Estimated by a model fitted to DFT

FePd(101) (P4/mmm) on a KMgF3(100) (Pm-3m) substrate by ML-r²SCAN+rVV10 (remark: this method failed a lab check: work of separation) -> work per unit area to separate the interface into two free surfaces 0.58 J/m^2
GaF3(01-12) (R-3c) on a CaMgC2O6(10-14) (R-3) substrate by ML-r²SCAN+rVV10 -> work per unit area to separate the interface into two free surfaces 0.69 J/m^2
TiSb2(110) (I4/mcm) on a Ni2B(211) (I4/mcm) substrate by ML-r²SCAN+rVV10 -> work per unit area to separate the interface into two free surfaces 2.8 J/m^2
Si2CN4(100) (Aea2) on a MgWO4(010) (P2/c) substrate by ML-r²SCAN+rVV10 -> work per unit area to separate the interface into two free surfaces 1.39 J/m^2
I4/m Ga2Te5(121) on Ibam SiSe2(010) by ML-r²SCAN+rVV10 -> work per unit area to separate the interface into two free surfaces 0.19 J/m^2
P63/mmc Be(0001) on F-43m GaAs(111)B by ML-r²SCAN+rVV10 (remark: this method failed a lab check: work of separation) -> work per unit area to separate the interface into two free surfaces 1.41 J/m^2
Pt2Ge(10-11) (P-62m) on an In(110) (I4/mmm) substrate by ML-r²SCAN+rVV10 -> work per unit area to separate the interface into two free surfaces 2.48 J/m^2
P-3m1 Co2AlSi2(0001) on Cmcm CsCuO(010) by ML-r²SCAN+rVV10 (remark: this method failed a lab check: work of separation) -> work per unit area to separate the interface into two free surfaces 0.61 J/m^2
Ni3B(010) (Pnma) on a Ge4As2Te7(0001) (R-3m) substrate by ML-r²SCAN+rVV10 (remark: this method failed a lab check: work of separation) -> work per unit area to separate the interface into two free surfaces 2.55 J/m^2
InBi(001) (P4/nmm) on a MoO2(001) (P42/mnm) substrate by ML-r²SCAN+rVV10 -> work per unit area to separate the interface into two free surfaces 1.07 J/m^2
P4/mmm PdHg(111) on P4/mmm CoPt(001) by ML-r²SCAN+rVV10 -> work per unit area to separate the interface into two free surfaces 3.23 J/m^2
AuSn4(001) (Ccce) on a CdGeAs2(101) (I-42d) substrate by ML-r²SCAN+rVV10 (remark: this method failed a lab check: work of separation) -> work per unit area to separate the interface into two free surfaces 0.66 J/m^2
KBr(110) (rock salt type)/Al(111) interface by ML-r²SCAN+rVV10 (remark: this method failed a lab check: a work of adhesion's change between two substrates) -> reversible work per unit area to separate the interface into two free surfaces 0.32 J/m^2
Fm-3m Al(110) on P63/m PrBr3(10-11) by ML-r²SCAN+rVV10 (remark: this method failed a lab check: work of separation) -> work per unit area to separate the interface into two free surfaces 0.34 J/m^2
R-3m Ba3P2O8(0001) on R-3c AlF3(0001) by ML-r²SCAN+rVV10 -> work per unit area to separate the interface into two free surfaces 0.31 J/m^2
Pna21 CdP2(010) on Pbam Pb3O4(100) by ML-r²SCAN+rVV10 -> work per unit area to separate the interface into two free surfaces 0.75 J/m^2
Ni3N(0001) (P6322) on a TlBiTe2(01-12) (R-3m) substrate by ML-r²SCAN+rVV10 (remark: this method failed a lab check: work of separation) -> work per unit area to separate the interface into two free surfaces 2.01 J/m^2
TaN(10-10) (P-6m2) on a WSi2(001) (I4/mmm) substrate by ML-r²SCAN+rVV10 -> work per unit area to separate the interface into two free surfaces 1.98 J/m^2
Cu3Sn(001) (Pmmn) on a NiSi2(111) (Fm-3m) substrate by ML-r²SCAN+rVV10 -> work per unit area to separate the interface into two free surfaces 1.61 J/m^2
Mo-terminated SrMoO3(001) (cubic perovskite type)/Y(0001) interface by ML-r²SCAN+rVV10 (remark: this method has passed no lab check, and failed one on pairs that react) -> reversible work per unit area to separate the interface into two free surfaces 2.85 J/m^2
TaB2(10-12) (P6/mmm) on an YInO3(10-10) (P63cm) substrate by ML-r²SCAN+rVV10 (remark: this method failed a lab check: work of separation) -> work per unit area to separate the interface into two free surfaces 2.58 J/m^2
Ru7B3(10-10) (P63mc) on a BaAgP(0001) (P63/mmc) substrate by ML-r²SCAN+rVV10 (remark: this method failed a lab check: work of separation) -> work per unit area to separate the interface into two free surfaces 2.13 J/m^2
Ti5Si3(10-10) (P63/mcm) on a Nb5Ge3(110) (I4/mcm) substrate by ML-r²SCAN+rVV10 -> work per unit area to separate the interface into two free surfaces 4.28 J/m^2
Pnma GaO2H(100) on F-43m BP(100) by ML-r²SCAN+rVV10 -> work per unit area to separate the interface into two free surfaces 1.54 J/m^2